Machine-learning estimates, not calculations

Compound  Case  Theory  Remark  Result
m-hafnium(IV) oxide  P–F defect pair (P_O–F_i)  ML-HSE  shallow levels aren't counted  transition level above valence band (+2/0) 2.65 eV
3C-carborundum  V_Si-mediated Ba_Si diffusion, doubly positive  ML-estimated r²SCAN  -  migration barrier 5.58 eV
monoclinic zirconium(IV) oxide  Te–N defect pair (Te_O–N_i)  surrogate HSE  shallow levels aren't counted  transition level below conduction band (+3/+1) 3.32 eV
ordered ferroelectric Hf0.5Zr0.5O2  Se hopping between interstitial positions, net charge +6  ML-predicted HSE  -  migration barrier 2.57 eV
wurtzite gallium mononitride  Cl–Mg defect pair (Cl_N–Mg_Ga)  surrogate HSE  -  binding energy (positive if they attract) (Fermi level at the valence band's top) 1.24 eV